| Compound | Space group | Method | Longitudinal wave speed c$_L$ [km s⁻¹] |
|---|---|---|---|
| Rh$_2$MnSb | P6$_3$/mcm | ML-r²SCAN | 5.01 |
| FeGa5As | P4/mmm | ML-r²SCAN | 4.27 |
| Zn$_3$CoO$_4$ | Pmn2$_1$ | ML-r2SCAN+U | 6.00 |
| Hf$_5$Nb$_5$GaMo | P4/mmm | ML-r²SCAN | 4.24 |
| Hf$_3$Ti$_2$Sn$_3$Ir | P1 | ML-r²SCAN | 4.37 |
| AgPd₂NdSi | No. 107 | ML-r²SCAN | 4.36 |
| Ca3Cu3Mg | C2/m | ML-r²SCAN | 4.31 |
| BaYPt$_2$Si$_2$ | P$\bar{3}$m1 | ML-r²SCAN | 4.08 |
| WV$_3$S$_8$ | P$\bar{6}$m2 | ML-r2SCAN+rVV10 | 4.50 |
| TaFe4F | F-43m | ML-r²SCAN | 5.40 |
| Na$_2$Yb$_2$MnNiO$_8$ | Imma | ML-r2SCAN+U | 5.72 |
| Cs$_2$CdP$_2$O$_6$Cl$_2$ | Cm | ML-r²SCAN | 3.34 |
| Sn3W7CN | Cmmm | ML-r²SCAN | 4.69 |
| C$_9$H$_{13}$ClO$_4$ | P2$_1$ | ML-r2SCAN+rVV10 | 3.60 |
| Ni₂HoP₂ | No. 143 | ML-r²SCAN | 5.62 |
| La$_4$Ag$_3$Au | Pm | ML-r²SCAN | 3.10 |